Estimates, from a fitted model

compound | ML-estimated bandgap [electron volts]
LiBiP2O7 | 4.32
Tl2Mo0.25Se0.75O4 | 3.28
TlBi5Se8 | 0.39
Ta2ScPO5 | 1.29
Gd2Te4S11 | 1.50
Dy(AlS2)3 | 2.90
LiHg2GaS4 | 2.18
TiNaSe2 | 0.81
MgAlAgTe3 [Cm, no. 8] | 2.31
CsEuP0.01As0.99S4 [Pnma, no. 62] | 1.62
Cu3SiO3S | 1.82
Mg0.2Ni0.8O | 3.91
CsNbCu2S4 | 2.43
Fe2F3I0.1Br0.9O3 | 2.47
Cs2AgBi0.2Sb0.8Br6 | 2.14
Mn0.43Zn0.57Ga2Se4 | 2.43
Li4Se5Cl2O16 | 4.77
Ba7Ca6As6P2O9 | 1.33
LaFeGeO4 | 2.20
EuSi2O2P2 | 1.75
Ba3Ta2ZnS9 | 1.67
FePO3 [R-3, no. 148] | 3.12
CeAg2P2Se7 | 1.60
La0.95Pr0.05InS3 [Pna2_1, no. 33] | 1.74
BaBeBiF | 0.79
CdLuGaSe4 | 2.32
EuDyCuS3 | 1.87
CsLaSe2 | 3.20
BrNb3(SeO6)2 | 3.21
YNbO3 | 1.40
AlSi4Se8 | 2.56
Mn0.98Fe0.02Se2 | 1.51